Within ML-HSE06 + spin-orbit coupling, the junction between InGaSb (In fraction 0.1875) and AlGaSb (Al fraction 0.5) on a (001) AlSb substrate (remark: this method failed a lab check) is found to have a valence band discontinuity ΔEv (positive if higher in In0.1875Ga0.8125Sb) of 0.26 eV.
A dilute solid solution of calcium in tin in Im-3m was studied in ML-DFT (r2SCAN), where its impurity solution energy relative to its pure element equals -1.23 eV.
Within ML-r2SCAN+rVV10 with HSE06 band edges, monoclinic SrAl4O7(110) deposited on tetragonal Ba3SiO5(001), coincidence cell 3 is found to have a valence band discontinuity ΔEv (positive if higher in SrAl4O7) of -2.18 eV.
Within an ML model of a dielectric-dependent hybrid + spin-orbit coupling, PbSnO3/KTaO3 on La0.5Bi0.5LuO3(001) (remark: this method failed a lab check) is found to have a conduction band discontinuity ΔEc (positive if higher in KTaO3) of 0.12 eV.
Within ML-HSE06 + spin-orbit coupling, InAs/GaAs on Ge(110) (remark: this method failed a lab check) is found to have a conduction band discontinuity ΔEc (positive if higher in GaAs) of 0.55 eV.
the junction between SiGe (Ge fraction 0.25) and Si0.03125Ge0.84375Sn0.125 on a (110) Si substrate was studied in ML-HSE06 + spin-orbit coupling (remark: this method failed a lab check), where its valence band discontinuity ΔEv (positive if higher in Si0.75Ge0.25) equals -1.04 eV.
GaS monolayer contacted by IrTe2 was studied in ML-r2SCAN+rVV10, where its unrelaxed work of separation W_sep equals 0.24 J m-2.
AgMg(110) on top of α-cristobalite-structured SiO2(001) was studied in ML-r2SCAN+rVV10 with HSE06 band edges, where its n-type Schottky barrier equals 2.71 eV.
The (111) surface of Fe in Fm-3m was studied in an ML model of the study of adsorption in HSE06+D4 (starting from r2SCAN's structures), where its CO adsorption energy (HSE06+D4) equals -2.11 eV.
Within ML-r2SCAN on a learned potential's paths, vacancy-mediated N self-diffusion in ordered Hf0.125Ti0.875N in Fm-3m (path: the easiest) is found to have a diffusion energy barrier of 3.32 eV.
Within ML-DFT (r2SCAN), a dilute Al solute in V in P63/mmc is found to have an impurity solution energy relative to its pure element of -0.80 eV.
Within ML-DFT-PBEsol, CrPd5 in P-62m is found to have a bulk resistivity at room temperature of 45.6 μΩ cm.
amorphous Si93Mg7 oxynitride with 16% N was studied in an ML model of a learned potential, where its ρ_mass equals 2.41 g cm⁻³.
trigonal Er2O2Se(0001) with a hexagonal C(0001) overlayer was studied in ML-r2SCAN+rVV10 (remark: this method failed a lab check), where its work of separation (WoS) equals 0.37 J m-2.
Within ML-RPBE, the (10-10) surface plane of Nd3VYSe7 in P63 is found to have a RPBE-calculated hydrogen adsorption energy ΔE_H* of 0.24 eV.
Within an ML model of a dielectric-dependent hybrid + spin-orbit coupling, LaAl0.5Sc0.5O3/K0.5Na0.5NbO3 on LaScO3(001) (remark: this method failed a lab check) is found to have a conduction band discontinuity ΔEc (positive if higher in K0.5Na0.5NbO3) of -3.10 eV.
Within ML-DD-RSH-CAM with spin-orbit coupling, Mn2HgCdTe4 in I-42m is found to have an estimated E_gap of 1.77 eV.
Within ML-DFT (r2SCAN), BaAl2TeO6 in Pc is found to have an effective mass of electrons of 1.50 mₑ.
Within ML-r2SCAN+rVV10 with HSE06 band edges, wurtzite-derived Zn2PN3(100) deposited on hexagonal ZnO(11-20) is found to have a valence band discontinuity ΔEv (positive if higher in Zn2PN3) of 0.49 eV.
the junction between LaInO3 and PbZr0.25Ti0.75O3 on a (001) SrZr0.5Ti0.5O3 substrate was studied in an ML model of a dielectric-dependent hybrid + spin-orbit coupling (remark: this method failed a lab check), where its valence band discontinuity ΔEv (positive if higher in LaInO3) equals -0.81 eV.
A Ni-on-Ga antisite in NiGaSe2 in Pna21 (in the growth limit that most favours this defect) was studied in ML-r2SCAN+rVV10 with HSE06 band edges (remark: further charges may be stable), where its defect formation enthalpy with the Fermi energy at midgap equals 0.25 eV.
Within ML-r2SCAN+rVV10 with HSE06 band edges, trigonal Si3N4(10-10) deposited on inverse perovskite K3AuO(100), coincidence cell 2 is found to have a valence band discontinuity ΔEv (positive if higher in Si3N4) of -1.31 eV.
Cr2In2Bi2PdAuF12 in I-4 was studied in ML-r2SCAN+U, where its estimated E_gap equals 0.56 eV.
Zn incorporated on the Te sublattice in Ga4GeSb2Te in I-42m was studied in ML-hybrid DFT (HSE06) (remark: further charges may be stable), where its (0/−) CTL above the VBM equals 0.23 eV.